A neutral vacancy on the Rh sublattice in tetragonal TiSi4SnRh14 (I4/m, no. 87) (Rh-rich conditions) was studied in ML-r2SCAN meta-GGA, where its defect formation energy equals 1.24 eV. Zr on F's site in LiSbF6 (R-3) was studied in ML-HSE06 hybrid DFT (remark: further charges may be stable), where its ε(+/0) − E_v equals 5.51 eV. C12H14CaO8 (P21/c) was studied in ML-r²SCAN+rVV10, where its hole effective mass equals 10.5 m_0. monoclinic BaBeLa2O5 (barium beryllium lanthanum oxide) (C2, no. 5) was studied in ML-r2SCAN meta-GGA, where its high-frequency dielectric constant equals 4.32.